Estimates, from a fitted model

For each compound: ML-estimated band gap [eV]; ML-estimated nanoindentation hardness [HV]; ML-estimated enthalpy of formation [eV/at.]
Cu3CsBa2O6: 1.22 386 -1.67
Aea2 Dy4AlS9Bi: 2.06 352 -1.80
Eu3PSe4I: 1.78 195 -1.61
cubic CoGe0.24Sb2.76 (Im-3, #204): 0.18 603 -0.15
LiTlSe2: 1.41 105 -0.66
Cu0.24Ag0.76GaAs2: 0.73 387 -0.16
Mo0.93Ta0.07Se2: 1.45 375 -0.79
In4As3P: 0.59 413 -0.31
monoclinic Br3Rh (C2/m, #12): 1.55 164 -0.59
Sr2As0.75IN0.25: 1.87 221 -1.51
NaSbPbSSe2: 1.31 70 -0.61
hexagonal Al0.56Ga0.44N (P6_3mc, #186): 4.66 1705 -1.25
Sr7.977Eu0.03Ge2.043Bi7.949Se24: 0.73 126 -1.06
P42/mnm Sn0.6Co0.4O2: 1.57 1218 -1.58
Ba0.07Pb0.93Se: 0.33 56 -0.60
CrCuGeSe4: 0.79 297 -0.48
Cs1.75K0.25NaYI6: 3.78 73 -1.69
Pd0.23Mn0.77O: 1.86 645 -1.73
monoclinic Au0.98In0.02Cl3 (P2_1/c, #14): 1.84 84 -0.33
BaMg2Sb1.9H0.1: 1.01 287 -0.85
rhombohedral Sr3YCrS6 (R-3c, #167): 1.65 353 -2.05
CsNiCO3F: 4.22 364 -1.89
Al4Cr6GeTe16: 0.41 253 -0.46
Na2Pd(NO3)6: 2.62 117 -0.54
plumbic iodide: 1.64 49.7 -0.32
Nd3Bi5O12: 2.86 455 -2.20
EuTmMgO3: 1.28 937 -3.24
GaSb0.75As0.25: 0.66 490 -0.25
TlHoSe1.6Te0.4: 1.31 166 -1.42
ZnSe0.9S0.1: 2.65 155 -0.88
K3Hf6BeCl15: 1.63 239 -1.90
RbV3(SO6)2: 1.82 534 -2.11